# Predictions of a model fitted to DFT for possibly hypothetical materials

[ML-r²SCAN] SbAu₁₂B₆ (#166): E_form (SOC) = 0.16 eV per atom
[ML-r²SCAN] Cr2CuAu9 (P4/mmm): E_form (SOC) = -0.05 eV per atom
[ML-r2SCAN+U] BaNb2BiO8 (C2/m): E_form (SOC) = -2.46 eV per atom
[ML-r²SCAN] BaPt₂ZnIn (#119): E_form (SOC) = -0.71 eV per atom
[ML-r2SCAN+rVV10] Ga₅Al₇O₁₆ (#194): E_form (SOC) = -2.69 eV per atom
[ML-r2SCAN+rVV10] C₄H₈AgFN₈ (#2): E_form (SOC) = -0.15 eV per atom
[ML-r²SCAN] Ta₃Pd₂Fe₂ (#65): E_form (SOC) = -0.14 eV per atom
[ML-r²SCAN] Ag₂CuMgS₄ (#121): E_form (SOC) = -0.41 eV per atom